Surrogate-model predictions for known or invented materials

monolayer MoSSe (Se side down) on CoSi2(111); ML-r2SCAN+rVV10 with HSE06 band edges (remark: this method failed a lab check); n-SBH 1.41 eV
a-SiO$_2$/(Y,Nd)O$_x$/a-HfO$_2$ (Y:Nd = 75:25 in the interlayer); ML-DFT (r2SCAN) (remark: a learned potential made the glass; this method failed a lab check; the HfO2 is largely crystalline); change in threshold voltage -0.447 V
Pnma Ni$_2$Si(001) contact to Pnnm CaCl$_2$(010); ML-r2SCAN+rVV10 with HSE06 band edges (remark: this method failed a lab check); n-SBH 3.22 eV
monoclinic CdZnSnGeN$_4$ (space group Pc, no. 7); ML-hybrid DFT (HSE06); predicted E$_{gap}$ 1.79 eV